Machine-learning estimates, not calculations

film of hexagonal nickel arsenide (101̄1) on tetragonal copper aluminum disulfide (101) by surrogate r2SCAN+rVV10 (remark: this method failed a lab check: work of separation) => ideal work of separation 1.22 J/m^2
Hf(0001) on TiO2(110) (brookite structure) by surrogate r2SCAN+rVV10 (remark: this method failed a lab check: a work of adhesion's change between two substrates) => ideal work of separation 2.91 J/m^2
film of fcc platinum(111) on rhombohedral PdCoO₂(011̄2) by surrogate r2SCAN+rVV10 => ideal work of separation 2.25 J/m^2
film of cubic lanthanum(111) on monoclinic scandium disilicate (110) by surrogate r2SCAN+rVV10 (remark: this method failed a lab check: work of separation) => ideal work of separation 1.26 J/m^2